Sc2PdAl3 [Cm] / ML-DFT (r2SCAN) / plasma frequency: 3.50 eV
orthorhombic Zr₄Ta₈CoSb₂P₂Pd [Pmmn] / ML-DFT (r2SCAN) / plasma frequency: 2.63 eV
AgAuZn5 [Imma] / ML-DFT (r2SCAN) / plasma frequency: 6.55 eV
Mn3V4Cr2 [P-3m1] / ML-DFT (r2SCAN) / plasma frequency: 3.25 eV
tetragonal La₄Co₂Fe [I4̄2d] / ML-DFT (r2SCAN) / plasma frequency: 1.55 eV
tetragonal MoMnNi [I4mm] / ML-DFT (r2SCAN) / plasma frequency: 3.92 eV
monoclinic CoAlSi [P2₁/m] / ML-DFT (r2SCAN) / plasma frequency: 4.22 eV
tetragonal La₃Zn₈Si₃Pd₃Pt₂₄ [P4̄] / ML-DFT (r2SCAN) / plasma frequency: 2.67 eV